Q: What does ML-r2SCAN on a learned potential's paths give for nitrogen vacancy diffusion in elemental nitrogen (N) [Fm-3m, No. 225] (path: the easiest)?
A: The Em is 0.6 eV.

Q: What does ML-r2SCAN meta-GGA give for the (12-32) surface plane of Ta2AlBe3 [R-3m, No. 166]?
A: The E_vac − EF is 4.2 eV.

Task: estimate the ML-r2SCAN meta-GGA result for the SiGe(110)/ScNi2Ga interface.
Answer: specific interface energy γi 0.1 J/m²

Q: What does ML-r2SCAN meta-GGA give for the (201) surface plane of Ta3Zn3Ir2Rh2 [P4/mbm, No. 127]?
A: The E_vac − EF is 4.5 eV.

Q: What does ML-r2SCAN+rVV10 give for Ca(110)/Ba3V2O8(01-15) (remark: this method failed a lab check)?
A: The work of interfacial separation is 1.1 J/m².

Q: What does ML-r2SCAN+rVV10 give for the NiAl(110)–monolayer MoTe2 interface?
A: The Wad (unrelaxed) is 0.8 J/m².

Q: What does ML-r2SCAN meta-GGA give for amorphous Fe53B31Co16 (remark: a learned potential made the glass; the modulus is about 15% above a fully relaxed glass's)?
A: The elastic modulus (E) is 205 GPa.

Q: What does ML-r2SCAN meta-GGA give for a pair of Te_Ti and Ti_Te antisite defects in Na2TiTeO6 [R3, No. 146] (charge: 0)?
A: The site-exchange energy for two neighboring atoms is 1.1 eV.

Task: estimate the ML-HSE06 hybrid DFT result for Li11SiAs5 [Cm, No. 8].
Answer: estimated band gap 1.0 eV

Q: What does an ML model of the study of a defect (r2SCAN, against HSE06's band edges) give for the point defect Sb_{i} in Li4YPu3S8 [R-3m, No. 166] (remark: further charges may be stable)?
A: The ΔEf of the defect at midgap under optimal growth conditions for its formation is 2.3 eV.

Task: estimate the ML-r2SCAN meta-GGA result for Ca3Pd3Zn8 [Immm, No. 71].
Answer: formation energy from the elements -0.4 eV/atom

Q: What does ML-r2SCAN+U give for CaCuNiSbO6 [R3, No. 146]?
A: The shear modulus G is 75 GPa.

Q: What does ML-r2SCAN with HSE06 band edges give for the point defect Sc_{Cs} in Cs2ScF5 [P4/mmm, No. 123] (remark: further charges may be stable)?
A: The acceptor ionization energy (0/-1) is 7.7 eV.

Q: What does ML-r2SCAN+rVV10 give for ScGaTe [Imm2, No. 44]?
A: The estimated band gap is 0.0 eV.

Task: estimate the ML-r2SCAN meta-GGA result for amorphous 70.1TiO2·22.1Al2O3·7.8La2O3 (remark: a learned potential made the glass).
Answer: static relative permittivity εr 21

Q: What does ML-HSE06 hybrid DFT give for Hf6GaS11 [P63/m, No. 176]?
A: The estimated band gap is 0.0 eV.